These calculated values have been blurred a little, so none is exact.

System: vacancy-assisted diffusion of substitutional Sn on Al sites in corundum Al2O3 (q=-2) (remark: 1 of the search's elastic bands or relaxations gave no result, which could hide a lower path); functional: approximate r2SCAN meta-GGA; highest solute-jump saddle-point energy E_sp: 1.78 eV.
The approximate r2SCAN meta-GGA energy change on moving the impurity from bulk silicon to the interface for Be in place of Ge or Si at the interface of Si on Si0.75Ge0.25(001) (0.83×10¹⁴ per cm²) (remark: the alloy is an ordered stand-in) is about -0.22 eV.
If you need the association energy (neutral pair from neutral constituents, isolated defects minus complex) for S on Si's site next to interstitial Cl in diamond cubic Si (Fd-3m), approximate HSE06 hybrid DFT gives 1.78 eV.
Question: For the Si0.5Ge0.5/Si(110) heterojunction with As on an interfacial Ge or Si site (1.19×10¹⁴ cm⁻²) (remark: the alloy is an ordered stand-in), what is the relative solute energy in bulk Si0.5Ge0.5 (solute in bulk Si taken as zero) in approximate r2SCAN meta-GGA? Answer: about 0.01 eV.
With exchange and correlation described by approximate HSE06 hybrid DFT, the association energy (neutral pair from neutral constituents, isolated defects minus complex) for B on Ga's site next to Se on As's site in zinc-blende GaAs (F-43m) is about -0.4 eV.
[approximate r2SCAN meta-GGA] The energy barrier for migration along [0 0 1] for La migration by the vacancy mechanism in SnO2 (P42/mnm, rutile, on Sn's site, paired with a vacancy of Sn, charge -5) (remark: The guest and the vacancy have formal charges of one sign, so they may repel, and be kept together only by the definition) is 3.71 eV.
The value we adopt for the approximate HSE06 hybrid DFT E_m in the (0 0 1) plane of Sn hopping between interstitial positions in wurtzite ZnO (q=+4) (remark: r2SCAN's barrier changed by +0.32 eV from the smaller supercell to the larger, so it may not be converged in the cell's size; In r2SCAN another form that isn't compact lies up to 0.3 eV below the one that the barrier counts from) is 1.5 eV.
Note that the approximate dielectric-dependent hybrid + SOC band offset CBM(LaAl0.75Lu0.25O3) − CBM(La0.5Bi0.5AlO3) for La0.5Bi0.5AlO3/LaAl0.75Lu0.25O3 on LaAl0.75Lu0.25O3(001) (remark: this method failed a lab check: barrier for electrons) is 1.43 eV.
With approximate r2SCAN (Ansatz, on VASP's structure), the E_seg relative to the bulk for sample 3 of the Ge/amorphous Ni0.50Ge0.50 junction with Ge replaced by S at site 2 of the film (neighbour shell of 2 Ni and 3 Ge) is -1.8 eV.
For a system consisting of the SrSnO3/YScO3 interface on YScO3(001), the approximate dielectric-dependent hybrid + SOC band offset VBM(SrSnO3) − VBM(YScO3) is about -0.85 eV.
The relative energy of the most stable configuration found at 4.41 Å separation (q = -1, closest pair set to zero) that approximate r2SCAN meta-GGA assigns to the (Si_Ge + Al_Ge) complex in argutite (GeO2) is -0.07 eV.
Applied to N hopping between interstitial positions in zinc blende InP (q=+1, unpaired electrons: 2) (remark: If the spin changes on the way, to 0 unpaired electrons, the barrier in r2SCAN could be as low as 1.08 eV; If the spin changes on the way, to 0 unpaired electrons, the barrier in HSE06 could be as low as 1.18 eV), approximate r2SCAN meta-GGA gives the three-dimensional migration energy as about 0.62 eV.
Property: band offset VBM(PbSe) − VBM(NaHoS2); system: PbSe (111) on a NaHoS2 (0001) substrate (remark: 4f levels left out); approximate r2SCAN+rVV10 with HSE06 band edges value: about 1.4 eV.
With exchange and correlation described by approximate r2SCAN meta-GGA, the segregation energy normalised per defect for the (10-11) ruthenium grain boundary containing a substitutional sulfur impurity at its compact site is about -1.41 eV.
For CuAlSe2 (101) on a CuBS2 (101) substrate, the band offset CBM(CuAlSe2) − CBM(CuBS2) at the approximate r2SCAN+rVV10 with HSE06 band edges level of theory is -0.6 eV.
Within the approximate r2SCAN meta-GGA approximation, the metastable transition level ε(3+/2+) measured from the VBM for the (La_Al + C_O) complex in α-Al2O3 (remark: the host may rearrange around C_O–La_Al(+2)) takes the value about 0.3 eV.
